{"formula": "interface between Zr(0001) and YF3(010)", "xc": "ML-r²SCAN+rVV10 with HSE06 band edges", "electron barrier height [eV]": 3.00}
{"formula": "interface between Co(0001) and Ta2O5(100)", "xc": "ML-r²SCAN+rVV10 with HSE06 band edges", "electron barrier height [eV]": 0.98}
{"formula": "interface between Pd(001) and MgSiN2(100)", "xc": "ML-r²SCAN+rVV10 with HSE06 band edges", "electron barrier height [eV]": 3.65}
{"formula": "Cu(111) on CaF2(110) (fluorite structure)", "xc": "ML-r²SCAN+rVV10 with HSE06 band edges", "electron barrier height [eV]": 4.63}
{"formula": "interface between Re(0001) and baddeleyite-structured HfO2(001)", "xc": "ML-r²SCAN+rVV10 with HSE06 band edges", "electron barrier height [eV]": 1.80}
{"formula": "interface between Pt(111) and MoO3(100)", "xc": "ML-r²SCAN+rVV10 with HSE06 band edges", "electron barrier height [eV]": 0.38}
{"formula": "interface between Zn(0001) and ZrO2-terminated BaZrO3(001)", "xc": "ML-r²SCAN+rVV10 with HSE06 band edges", "electron barrier height [eV]": 1.59}
{"formula": "interface between Au(001) and AlPO4(10−12)", "xc": "ML-r²SCAN+rVV10 with HSE06 band edges", "electron barrier height [eV]": 3.31}
{"formula": "Sc(0001) on ZnF2(110) (rutile structure)", "xc": "ML-r²SCAN+rVV10 with HSE06 band edges", "electron barrier height [eV]": 0.77}
{"formula": "interface between CuZn(110) and Li3PO4(110)", "xc": "ML-r²SCAN+rVV10 with HSE06 band edges", "electron barrier height [eV]": 4.79}
{"formula": "interface between Ti(0001) and B2O3(01−11)", "xc": "ML-r²SCAN+rVV10 with HSE06 band edges", "electron barrier height [eV]": 3.19}
{"formula": "interface between Rh(111) and Zr-terminated CaZrO3(010)", "xc": "ML-r²SCAN+rVV10 with HSE06 band edges", "electron barrier height [eV]": 2.71}
{"formula": "interface between Ag(111) and Sn-terminated CaSnO3(010)", "xc": "ML-r²SCAN+rVV10 with HSE06 band edges", "electron barrier height [eV]": 1.46}
{"formula": "interface between Cr(110) and CaWO4(112)", "xc": "ML-r²SCAN+rVV10 with HSE06 band edges", "electron barrier height [eV]": 1.05}
{"formula": "interface between La(111) and rutile-structured TiO2(101)", "xc": "ML-r²SCAN+rVV10 with HSE06 band edges", "electron barrier height [eV]": 0.35}
{"formula": "TiN(001) on Sr-ended SrHfO3(101) (orthorhombic perovskite structure)", "xc": "ML-r²SCAN+rVV10 with HSE06 band edges", "electron barrier height [eV]": 1.23}
{"formula": "interface between Ce(001) and rutile-structured TiO2(101)", "xc": "ML-r²SCAN+rVV10 with HSE06 band edges", "electron barrier height [eV]": 0.31}
{"formula": "interface between Al(111) and BaWO4(101)", "xc": "ML-r²SCAN+rVV10 with HSE06 band edges", "electron barrier height [eV]": 1.71}
{"formula": "In(101) on Y2SiO5(−111) (X2 oxyorthosilicate structure)", "xc": "ML-r²SCAN+rVV10 with HSE06 band edges", "electron barrier height [eV]": 2.60}
{"formula": "interface between NiAl(110) and LaScO3(001)", "xc": "ML-r²SCAN+rVV10 with HSE06 band edges", "electron barrier height [eV]": 2.23}
{"formula": "interface between La(001) and Al-terminated LiAlO2(101)", "xc": "ML-r²SCAN+rVV10 with HSE06 band edges", "electron barrier height [eV]": 2.00}
{"formula": "interface between Re(0001) and La2O3(0001)", "xc": "ML-r²SCAN+rVV10 with HSE06 band edges", "electron barrier height [eV]": 1.87}
{"formula": "interface between Pt3Sn(111) and BeO(10−10)", "xc": "ML-r²SCAN+rVV10 with HSE06 band edges", "electron barrier height [eV]": 5.75}
{"formula": "interface between Ag(001) and NaCl(001)", "xc": "ML-r²SCAN+rVV10 with HSE06 band edges", "electron barrier height [eV]": 2.63}